Estimates, from a fitted model

For each compound: ML-estimated band gap [electron volts]; ML-estimated heat of formation [eV/atom]; ML-estimated Debye characteristic temperature [K]; ML-estimated mean atomic volume [Å³]
In0.36Ga0.64As is 0.9 -0.36 291 24
P-6m2 Al0.9In0.1Se is 2.4 -0.91 229 25
Cmcm KTmCdTe3 is 1.8 -1.15 150 34
Ba8Tl12Al10O41 is 2.4 -2.25 310 15.0
K0.8Na0.2AlS2 is 4.2 -1.54 268 25
lanthanum sulfide bromide (LaSBr) is 3.7 -2.46 224 28
R-3 Sr2Cd(BS2)6 is 3.1 -0.90 240 21
Ag2Bi2GeS6 is 1.4 -0.32 201 23
MgTeO4 is 3.9 -1.88 574 11.0
P2_1/c Ca5Ti2C2O13 is 3.7 -3.00 516 12.0
Ge2Sb2O4S0.75Se0.25 is 2.4 -1.26 273 18.7
Li6HoIn3O9 is 4.5 -2.30 476 10.7
SrHf0.2Ti3.8N6 is 1.3 -1.58 610 11.7
La3Cu0.492Ag0.328SnS7 is 2.2 -1.77 268 24
P1 Fe2.7Ba0.3S2O15H9 is 2.6 -1.43 441 9.6
Ag2.25Na0.75InCl6 is 3.2 -1.15 156 25